a-(SnO₂)₀.₅₉₂(Nb₂O₅)₀.₂₁₁(In₂O₃)₀.₁₂(Ga₂O₃)₀.₀₇₇ was studied in ML-r2SCAN+rVV10 (remark: a learned potential made the glass), where its Young's modulus (Y) equals 108 GPa.